Estimated by a model fitted to DFT

[estimated r2SCAN+rVV10] Nb3Sn(111) grown on K2O(111) (remark: this method failed a lab check: work of separation): interface separation energy = 2.18 J/m2
[estimated r2SCAN+rVV10] Pb(100) grown on TmTl(100): interface separation energy = 1.86 J/m2